Surrogate-model predictions for possibly hypothetical materials

ML-r²SCAN with HSE06's shift run on amorphous Hf81Pr19 oxynitride with 23% N (remark: a learned potential made the glass; this method failed a lab check) finished: estimated Tauc gap = 3.80 eV